# Machine-learning estimates for real and hypothetical materials

With ML-r²SCAN+rVV10 and r²SCAN, we obtain for HgPbCsBr$_5$ in C2/c an elastic tensor component C$_{44}$ of 5.2 GPa.
With ML-r²SCAN+rVV10, we obtain for Sn$_6$H$_9$NO$_5$S in P2$_1$ an elastic tensor component C$_{44}$ of 10.5 GPa.
With ML-DFT (r2SCAN), we obtain for LuFe4V8 in I4/mmm an elastic tensor component C$_{44}$ of 62.1 GPa.
Calculations on Nb$_3$B$_6$N$_{11}$ in Pna2$_1$ with ML-DFT (r2SCAN) yield an elastic tensor component C$_{44}$ of 129.9 GPa.
With ML-r²SCAN+U, we obtain for Ga$_3$MnO$_6$ in P1 an elastic tensor component C$_{44}$ of 83.4 GPa.
With ML-DFT (r2SCAN), we obtain for Sb$_7$GaAl$_4$ in P6mm an elastic tensor component C$_{44}$ of 24.7 GPa.
Calculations on Bi$_2$Sc$_5$ in C2/m with ML-DFT (r2SCAN) yield an elastic tensor component C$_{44}$ of 41.3 GPa.
Calculations on Bi$_3$Au in I4/mmm with ML-DFT (r2SCAN) yield an elastic tensor component C$_{44}$ of 6.9 GPa.
Calculations on In$_4$Ti$_8$La$_{12}$C$_5$N$_4$ in P2/m with ML-DFT (r2SCAN) yield an elastic tensor component C$_{44}$ of 46.8 GPa.
Calculations on Mn$_3$Y$_2$Ge$_5$ in Ibam with ML-DFT (r2SCAN) yield an elastic tensor component C$_{44}$ of 43.3 GPa.
With ML-DFT (r2SCAN), we obtain for Ru$_3$CoLu$_2$ in R$\bar{3}$m an elastic tensor component C$_{44}$ of 48.3 GPa.
Calculations on Hf$_2$CaMgN$_4$ in P4mm with ML-DFT (r2SCAN) yield an elastic tensor component C$_{44}$ of 89.2 GPa.
With ML-DFT (r2SCAN), we obtain for AlPtLa$_2$ in P2$_1$/m an elastic tensor component C$_{44}$ of 21.0 GPa.
Calculations on C$_7$H$_6$CuTe$_2$Sb$_4$O$_7$ in P$\bar{1}$ with ML-r²SCAN+rVV10 yield an elastic tensor component C$_{44}$ of 10.8 GPa.
Calculations on Pb2Rb2S5 in P-3m1 with ML-r²SCAN+rVV10 yield an elastic tensor component C$_{44}$ of 16.0 GPa.
Calculations on Cu$_3$Ga$_{24}$Al in P4/mmm with ML-DFT (r2SCAN) yield an elastic tensor component C$_{44}$ of 11.5 GPa.